Rough figures, taken from calculations and perturbed at random.

The approximate r2SCAN meta-GGA value of the association energy (Au_Si⁰ + Crᵢ¹⁺ → (Au_Si-Crᵢ)¹⁺, positive means attraction) for the Au-Cr pair (Au_Si–Crᵢ) in Si is 0.90 eV.
Result for the Ca-vacancy pair (CaGa–VGa) in beta-Ga₂O₃ (remark: Ca_Ga–v_Ga(-4) may not be converged; Ca_Ga–v_Ga can rearrange into a lower defect; v_Ga can rearrange into a lower defect), approximate HSE06 hybrid DFT level, association energy (EF at the CBM, positive means attraction): -0.58 eV.
The predicted association energy (Ga_Hf¹⁺ + Ti_Hf⁰ → (Ga_Hf-Ti_Hf)¹⁺, positive means attraction) for the Ga-Ti pair (GaHf–TiHf) in monoclinic ordered Hf₀.₅Zr₀.₅O₂ (Pc, alloy in an ordered configuration) (remark: the host may rearrange around Ga_Hf–Ti_Hf(+1); the host may rearrange around Ga_Hf(+1)), using approximate PBE0, is about 0.69 eV.
For the Al-Si pair (AlZr–SiZr) in monoclinic ZrO₂ (remark: some electrons of Si_Zr(-2) may be the host's own), approximate HSE06 hybrid DFT gives the association energy (EF at the CBM, positive means attraction) as 0.1 eV.
What does approximate HSE06 hybrid DFT give for the association energy (Cl_Se¹⁺ + V_Zn²⁻ → (Cl_Se-V_Zn)¹⁻, positive means attraction) of the Cl-vacancy pair (ClSe–VZn) in ZnSe (zinc selenide)? about 1.06 eV.
The entry for the Al-H pair (Al_Zr–Hᵢ) in monoclinic ordered Hf₀.₅Zr₀.₅O₂ (Pc, alloy in an ordered configuration) records the approximate HSE06 hybrid DFT association energy (Al_Zr¹⁻ + Hᵢ¹⁻ → (Al_Zr-Hᵢ)²⁻, positive means attraction) as 0.24 eV.
If approximate HSE06 hybrid DFT is used for the Ge-vacancy pair (GeGa–VN) in GaN (gallium nitride), the resulting association energy (EF at the CBM, positive means attraction) is 1.40 eV.
Going by approximate HSE06 hybrid DFT, the association energy (EF at the VBM, positive means attraction) for the Cl-vacancy pair (ClS–VZn) in cubic ZnS (remark: the host may rearrange around Cl_S–v_Zn(+1); the host may rearrange around v_Zn(+1)) should be about 0.75 eV.
Based on approximate HSE06 hybrid DFT, the association energy (EF at the CBM, positive means attraction) for the N-F pair (N_O–Fᵢ) in m-ZrO₂ (remark: N_O–F_i can rearrange into a lower defect; F_i can rearrange into a lower defect) is estimated at -0.1 eV.
